Estimates, from a fitted model

Columns: ML-estimated Young's modulus [GPa]; ML-estimated thermal conductivity [W/(m K)]; ML-estimated volume per atom [Å³]; ML-estimated characteristic Debye temperature [K]; ML-estimated hardness [GPa]
Ti<sub>0.54</sub>Ta<sub>0.22</sub>V<sub>0.228</sub>Nb<sub>0.012</sub>C, 480 19.8 10.28 750 34.1
Fe<sub>3</sub>GaB, 230 10.2 10.88 440 9.2
Ho0.02Nd0.98Al1.13Ge0.88, 120 3.22 21.8 380 4.04
VNbNi, 200 11.2 14.19 380 7.9
GeHgO3 (space group R-3c), 140 4.72 11.48 340 6.1
AlTi<sub>2</sub>Se, 160 17.3 16.91 410 4.31
Hf<sub>0.07</sub>Ti<sub>0.93</sub>N, 460 47.9 9.79 780 20.7
RbHoI4, 16 0.496 44.0 110 0.56
AgCu<sub>3</sub>La<sub>3</sub>, 41 8.3 24.0 170 2.54
W<sub>2</sub>V<sub>3</sub>Pr<sub>3</sub>O<sub>18</sub>, 100 2.05 13.74 350 5.1
Ge<sub>0.7</sub>Tl<sub>0.3</sub>, 47 9.2 23.2 170 1.55
Zn<sub>3</sub>Eu, 75 15.8 20.5 240 2.63
Fe<sub>10</sub>V<sub>2</sub>La, 160 7.9 13.63 360 7.1
O<sub>1.24</sub>Pd<sub>2.76</sub>, 100 10.1 12.85 250 3.30
Pt<sub>5</sub>B<sub>3</sub>, 190 28.1 12.15 260 7.7
LaSr<sub>2</sub>PO<sub>6</sub>, 130 1.77 14.29 420 6.3